Estimates, from a fitted model

Columns: ML-estimated compression modulus [GPa]; ML-estimated Debye temperature θ_D [K]; ML-estimated volume per atom [Å³]; ML-estimated heat of formation [eV per atom]; ML-estimated hardness [GPa]
Rh4B5 is 261, 519, 9.75, -0.33, 15.7
Bi2FeO4 is 55, 239, 15.49, -1.35, 2.77
V3Sc is 113, 309, 16.19, 0.00, 3.28
V3YB (P4mm) is 123, 396, 15.24, -0.24, 7.9
Mn2Fe0.6In1.4O7 is 212, 519, 10.37, -1.85, 11.6
Sc2Sn4N6Hf is 94, 379, 15.02, -0.88, 7.8
SrSi4O9 is 126, 633, 11.92, -3.21, 10.0
Ge0.9975B0.0025 is 74, 361, 22.6, -0.02, 7.0
ordered Mg1.5Hg0.5SnTe3 is 32.3, 175, 29.7, -0.59, 1.37
Ni2Ce3O7 is 155, 395, 12.43, -2.96, 8.3
Ir0.08Ru0.92 (P63/mmc) is 323, 522, 13.64, 0.00, 4.19
DyFe4Sb12 is 91, 301, 22.2, -0.21, 4.26
LiBrO3 is 30.4, 322, 13.27, -0.74, 2.56
TbCu0.8Ga11.2 is 73, 293, 18.15, -0.22, 3.85
Eu0.5Sr0.5Cr2As2 is 61, 255, 19.81, -0.64, 3.77
Tl0.8Li0.2HoTe2 is 32.0, 158, 32.3, -1.20, 1.60